Machine-learning estimates, not calculations

ML-r2SCAN gives N(Ta) diffusing via V(Ta) in Ta (bcc) a kinetic barrier to long-range diffusion of 1.34 eV.